Neural-network predictions for real and hypothetical materials (not simulated directly):

tetragonal Zn2PbS4 (I-42m, No. 121)
functional: ML-DFT-r2SCAN
remark: without LO-TO splitting
highest optical phonon frequency at Γ: 326 cm⁻¹

tetragonal VSiGe (P4/mmm, No. 123)
functional: ML-DFT-r2SCAN
remark: without LO-TO splitting
highest optical phonon frequency at Γ: 380 cm⁻¹

rhombohedral RbSr2(BO3)F2 (R-3c, No. 167)
functional: ML-DFT-r2SCAN
remark: without LO-TO splitting
highest optical phonon frequency at Γ: 1219 cm⁻¹

rhombohedral Pb3As2 (R-3m, No. 166)
functional: ML-DFT-r2SCAN
remark: without LO-TO splitting
highest optical phonon frequency at Γ: 152 cm⁻¹

monoclinic Cs2Lu2Ti3O10 (C2/c, No. 15)
functional: ML-r2SCAN+U
remark: without LO-TO splitting
highest optical phonon frequency at Γ: 834 cm⁻¹

monoclinic ordered ZnTe0.2S0.8 (P21/m, No. 11)
functional: ML-r2SCAN+U+rVV10
remark: without LO-TO splitting
highest optical phonon frequency at Γ: 343 cm⁻¹

monoclinic BaCaGeTe2Se (P21/c, No. 14)
functional: ML-r2SCAN+rVV10
remark: without LO-TO splitting
highest optical phonon frequency at Γ: 228 cm⁻¹

tetragonal ZnSn2 (I4/mcm, No. 140)
functional: ML-DFT-r2SCAN
remark: without LO-TO splitting
highest optical phonon frequency at Γ: 159 cm⁻¹

orthorhombic LuHf2ZrN5 (Cmcm, No. 63)
functional: ML-DFT-r2SCAN
remark: without LO-TO splitting
highest optical phonon frequency at Γ: 740 cm⁻¹

cubic LaScF6 (Fm-3m, No. 225)
functional: ML-DFT-r2SCAN
remark: without LO-TO splitting
highest optical phonon frequency at Γ: 593 cm⁻¹

monoclinic Mn5VO12 (C2/m, No. 12)
functional: ML-r2SCAN+U
remark: without LO-TO splitting
highest optical phonon frequency at Γ: 675 cm⁻¹

Nd3SbO7 (C2221)
functional: ML-DFT-r2SCAN
remark: without LO-TO splitting
highest optical phonon frequency at Γ: 776 cm⁻¹

rhombohedral SbBiTeSe2 (R3m, No. 160)
functional: ML-r2SCAN+rVV10
remark: without LO-TO splitting
highest optical phonon frequency at Γ: 186 cm⁻¹

Gd(SeO3)F (P-1)
functional: ML-DFT-r2SCAN
remark: without LO-TO splitting
highest optical phonon frequency at Γ: 866 cm⁻¹

rhombohedral Li2Ca5Ta8O26 (R3c, No. 161)
functional: ML-r2SCANh
remark: without LO-TO splitting
highest optical phonon frequency at Γ: 948 cm⁻¹

orthorhombic Ge2TiO6 (Pbcn, No. 60)
functional: ML-DFT-r2SCAN
remark: without LO-TO splitting
highest optical phonon frequency at Γ: 836 cm⁻¹

BaZn3(AlO3)2F2 (P-3)
functional: ML-DFT-r2SCAN
remark: without LO-TO splitting
highest optical phonon frequency at Γ: 853 cm⁻¹

SrCaCo(AsO4)2 (P-1)
functional: ML-r2SCAN+U
remark: without LO-TO splitting
highest optical phonon frequency at Γ: 885 cm⁻¹

monoclinic CaP4O11 (P21/c, No. 14)
functional: ML-DFT-r2SCAN
remark: without LO-TO splitting
highest optical phonon frequency at Γ: 1398 cm⁻¹

orthorhombic Ba4AsF5 (Immm, No. 71)
functional: ML-DFT-r2SCAN
remark: without LO-TO splitting
highest optical phonon frequency at Γ: 272 cm⁻¹

Ba3ZnTa2O9 (P63)
functional: ML-DFT-r2SCAN
remark: without LO-TO splitting
highest optical phonon frequency at Γ: 829 cm⁻¹

rhombohedral RbPrS2 (R-3m, No. 166)
functional: ML-DFT-r2SCAN
remark: without LO-TO splitting
highest optical phonon frequency at Γ: 258 cm⁻¹

orthorhombic ordered In0.5Al0.5Te (Ama2, No. 40)
functional: ML-r2SCAN+rVV10
remark: without LO-TO splitting
highest optical phonon frequency at Γ: 359 cm⁻¹

monoclinic CdBSeO (Cc, No. 9)
functional: ML-r2SCANh
remark: without LO-TO splitting
highest optical phonon frequency at Γ: 1437 cm⁻¹

cubic LuFeCo4 (F-43m, No. 216)
functional: ML-DFT-r2SCAN
remark: without LO-TO splitting
highest optical phonon frequency at Γ: 312 cm⁻¹

rhombohedral Ca3Fe2(SeO3)6 (R-3c, No. 167)
functional: ML-r2SCAN+U
remark: without LO-TO splitting
highest optical phonon frequency at Γ: 865 cm⁻¹

monoclinic Ba3BEuO6 (C2/c, No. 15)
functional: ML-r2SCAN+U
remark: without LO-TO splitting
highest optical phonon frequency at Γ: 947 cm⁻¹

rhombohedral HgTi2O2(PO4)2 (R3, No. 146)
functional: ML-r2SCAN+U
remark: without LO-TO splitting
highest optical phonon frequency at Γ: 1127 cm⁻¹

Y3LuSb4F32 (P-1)
functional: ML-DFT-r2SCAN
remark: without LO-TO splitting
highest optical phonon frequency at Γ: 702 cm⁻¹

Pd3Au2 (I4/mmm)
functional: ML-DFT-r2SCAN
remark: without LO-TO splitting
highest optical phonon frequency at Γ: 205 cm⁻¹

monoclinic TaAsO4 (P21/m, No. 11)
functional: ML-r2SCAN+rVV10
remark: without LO-TO splitting
highest optical phonon frequency at Γ: 942 cm⁻¹

LaTaO4 (I41md)
functional: ML-DFT-r2SCAN
remark: without LO-TO splitting
highest optical phonon frequency at Γ: 836 cm⁻¹